Machine-learning estimates, not calculations

Calculations on I4/mmm Na4OI2(001) grown on Fm-3m KBr(100) with estimated r2SCAN+rVV10 yield an interfacial work of separation of 0.33 J/m^2.

With estimated r2SCAN+rVV10, we obtain for P63/mmc Ru(0001) on Pm-3n Nb3Au(111) an interfacial work of separation of 5.29 J/m^2.

Calculations on Al(111) on Ti5Si3(10−10) (Mn5Si3 structure) with estimated r2SCAN+rVV10 (remark: this method has passed no lab check, and failed one on pairs that react) yield an interfacial work of separation of 2.81 J/m^2.

Calculations on Fm-3m DyH2(111) grown on R-3c TeO3(0001) with estimated r2SCAN+rVV10 (remark: this method failed a lab check: work of separation) yield an interfacial work of separation of 5.38 J/m^2.